a Zn0.625Mg0.375S0.625Se0.375/MgS heterostructure on Al0.75Ga0.25As(110) was studied in ML-HSE06 + SOC (remark: this method failed a lab check), where its band offset VBM(first layer) − VBM(second layer) equals 1.02 eV. Within ML-HSE06 + SOC, an In0.6875Ga0.3125As0.5625Sb0.4375/AlGaSb (Al fraction 0.5) heterostructure on InAs(001) (remark: this method failed a lab check) is found to have a band offset VBM(first layer) − VBM(second layer) of -0.03 eV. an Al0.625Ga0.375As0.4375P0.5625/GaAsSb (Sb fraction 0.0625) heterostructure on GaAs(001) was studied in ML-HSE06 + SOC (remark: this method failed a lab check), where its band offset VBM(first layer) − VBM(second layer) equals -0.66 eV. an In0.0625Al0.9375As0.6875P0.3125/ZnSTe (Te fraction 0.4375) heterostructure on GaAs(001) was studied in ML-HSE06 + SOC (remark: this method failed a lab check), where its band offset VBM(first layer) − VBM(second layer) equals -0.09 eV. Within ML-HSE06 + SOC, an InAlAs (In fraction 0.625)/In0.125Ga0.875As0.6875Sb0.3125 heterostructure on AlAs0.875Sb0.125(001) (remark: this method failed a lab check) is found to have a band offset VBM(first layer) − VBM(second layer) of -0.49 eV. a HgCdTe (Hg fraction 0.625)/Hg0.5Mg0.5S0.125Se0.125Te0.75 heterostructure on CdTe(001) was studied in ML-HSE06 + SOC (remark: this method failed a lab check), where its band offset VBM(first layer) − VBM(second layer) equals 0.39 eV. a MgSTe (Te fraction 0.875)/InSb heterostructure on InSb(001) was studied in ML-HSE06 + SOC (remark: this method failed a lab check), where its band offset VBM(first layer) − VBM(second layer) equals -1.35 eV. a ZnCdSe (Zn fraction 0.4375)/Al0.625Ga0.375As0.125Sb0.875 heterostructure on InP(001) was studied in ML-HSE06 + SOC (remark: this method failed a lab check), where its band offset VBM(first layer) − VBM(second layer) equals -1.43 eV. a SiGe (Ge fraction 0.96875)/Ge heterostructure on AlAs(001) was studied in ML-HSE06 + SOC (remark: this method failed a lab check), where its band offset VBM(first layer) − VBM(second layer) equals -0.03 eV. Within ML-HSE06 + SOC, a GaAsSb (Sb fraction 0.625)/GaAs heterostructure on GaAs(001) (remark: this method failed a lab check) is found to have a band offset VBM(first layer) − VBM(second layer) of 0.81 eV. Within ML-HSE06 + SOC, an InGaN (In fraction 0.25)/In0.1875Al0.5625Ga0.25N heterostructure on GaN(0001) (remark: this method failed a lab check) is found to have a band offset VBM(first layer) − VBM(second layer) of 0.44 eV. a GaP/GaP heterostructure on InP(001) was studied in ML-HSE06 + SOC (remark: this method failed a lab check), where its band offset VBM(first layer) − VBM(second layer) equals 0.01 eV. In0.375Ga0.625P/In0.6875Ga0.3125P on Zn0.875Cd0.125Se(001) was studied in ML-HSE06 + SOC (remark: this method failed a lab check), where its band offset VBM(first layer) − VBM(second layer) equals 0.03 eV. Within ML-HSE06 + SOC, a SiGe (Ge fraction 0.125)/SiGe (Ge fraction 0.25) heterostructure on Ge(001) (remark: this method failed a lab check) is found to have a band offset VBM(first layer) − VBM(second layer) of -0.06 eV. an In0.1875Al0.125Ga0.6875As/InAlAs (In fraction 0.1875) heterostructure on InP(001) was studied in ML-HSE06 + SOC (remark: this method failed a lab check), where its band offset VBM(first layer) − VBM(second layer) equals 0.39 eV. a GaAsP (P fraction 0.375)/ZnSeTe (Te fraction 0.125) heterostructure on GaAs(001) was studied in ML-HSE06 + SOC (remark: this method failed a lab check), where its band offset VBM(first layer) − VBM(second layer) equals 0.52 eV. Within ML-HSE06 + SOC, a ZnSeTe (Te fraction 0.0625)/AlGaAs (Al fraction 0.5625) heterostructure on Al0.25Ga0.75As(001) (remark: this method failed a lab check) is found to have a band offset VBM(first layer) − VBM(second layer) of -0.50 eV. Within ML-HSE06 + SOC, an In0.5625Al0.4375As0.625P0.375/In0.25Al0.5625Ga0.1875As0.4375Sb0.5625 heterostructure on InP(001) (remark: this method failed a lab check) is found to have a band offset VBM(first layer) − VBM(second layer) of -0.68 eV. Within ML-HSE06 + SOC, a GaSb/In0.8125Al0.1875As0.75P0.25 heterostructure on GaAs0.5Sb0.5(001) (remark: this method failed a lab check) is found to have a band offset VBM(first layer) − VBM(second layer) of 0.99 eV. Within ML-HSE06 + SOC, an Al0.625Ga0.375As0.0625Sb0.9375/AlSb heterostructure on GaSb(001) (remark: this method failed a lab check) is found to have a band offset VBM(first layer) − VBM(second layer) of 0.14 eV. an InP/MgSSe (Se fraction 0.6875) heterostructure on InP(001) was studied in ML-HSE06 + SOC (remark: this method failed a lab check), where its band offset VBM(first layer) − VBM(second layer) equals 1.42 eV. Within ML-HSE06 + SOC, an In0.125Ga0.875As0.1875Sb0.8125/In0.125Al0.875As0.5625Sb0.4375 heterostructure on InP(001) (remark: this method failed a lab check) is found to have a band offset VBM(first layer) − VBM(second layer) of 0.78 eV. AlAs/GaAs0.625P0.375 on Si(110) was studied in ML-HSE06 + SOC (remark: this method failed a lab check), where its band offset VBM(first layer) − VBM(second layer) equals -0.35 eV. a HgMgSe (Hg fraction 0.25)/InGaAs (In fraction 0.375) heterostructure on GaSb(001) was studied in ML-HSE06 + SOC (remark: this method failed a lab check), where its band offset VBM(first layer) − VBM(second layer) equals -1.25 eV.